Properties predicted by machine learning for real and hypothetical materials (not simulated directly).

Li2TiCdSi4O18 in R3m; ML-r2SCAN + SOC; conduction-band spin splitting: 0 meV
Ca3Al2HfO8 in P-3m1; ML-r2SCAN + SOC; conduction-band spin splitting: 0 meV
C5H3ZnIN3S in P21/c; ML-r2SCAN + SOC; conduction-band spin splitting: 0 meV
LiScZn2SiO6 in P-1; ML-r2SCAN + SOC; conduction-band spin splitting: 0 meV
C11H12IN in P21; ML-r2SCAN + SOC; conduction-band spin splitting: 0 meV
BaCaSiO4 in P3m1; ML-r2SCAN + SOC; conduction-band spin splitting: 0 meV
LaPTe3 in P212121; ML-r2SCAN + SOC; conduction-band spin splitting: 6 meV
RbTlZrF6 in P312; ML-r2SCAN + SOC; conduction-band spin splitting: 15 meV
LiRaRhF6 in P312; ML-r2SCAN + SOC; conduction-band spin splitting: 15 meV
Rb2TiSi6O15 in Cc; ML-r2SCAN + SOC; conduction-band spin splitting: 1 meV
C11H10N2O in Cc; ML-r2SCAN + SOC; conduction-band spin splitting: 0 meV
BaAlSiH in P3m1; ML-r2SCAN + SOC; conduction-band spin splitting: 4 meV
CaMgZr2Sc2N6 in C2/c; ML-r2SCAN + SOC; conduction-band spin splitting: 0 meV
Ba3Mg2Cu2P4 in P-3m1; ML-r2SCAN + SOC; conduction-band spin splitting: 0 meV
Rb2Zr(BO3)2 in R-3m; ML-r2SCAN + SOC; conduction-band spin splitting: 0 meV
AuPCl in R-3m; ML-r2SCAN + SOC; conduction-band spin splitting: 0 meV
LiGe2ClBr4 in C2/m; ML-r2SCAN + SOC; conduction-band spin splitting: 0 meV
RbNa2PS4 in I-42m; ML-r2SCAN + SOC; conduction-band spin splitting: 0 meV
BeZnGe2N4 in I-4; ML-r2SCAN + SOC; conduction-band spin splitting: 0 meV
Sr2Fe6O11 in Pnnm; ML-r2SCAN + SOC; conduction-band spin splitting: 0 meV
MgAl2F8 in C2/m; ML-r2SCAN + SOC; conduction-band spin splitting: 0 meV
C5H16ClO5As in P-1; ML-r2SCAN + SOC; conduction-band spin splitting: 0 meV
Li6TaVSe8 in P-4m2; ML-r2SCAN + SOC; conduction-band spin splitting: 0 meV
Ga3IO8 in Cmmm; ML-r2SCAN + SOC; conduction-band spin splitting: 0 meV